Predictions of a model fitted to DFT for known or invented materials

formula & symmetry & case & theory & remark & result \\
\hline
Sr2U2AlIrO11 & Pcca & - & ML-HSE06 & - & ion-clamped dielectric constant 4.51 \\
N6 P1 Sb1 Zr2(111̄) & C2/c, monoclinic & - & ML-r2SCAN+rVV10 & - & surface energy per unit area 1.32 J/m² \\
Mn3Co4Sb & I4/mmm & Mn and Sb on each other's sites, charge: 0 & ML-r2SCAN & - & close anti-site pair energy 1.02 eV \\
Ti₅Si₄ (001) on CdCl₂ (0001), lattice match 2 & - & - & ML-r2SCAN+rVV10 with HSE06 band edges & this method failed a lab check & φ_Bn 0.40 eV \\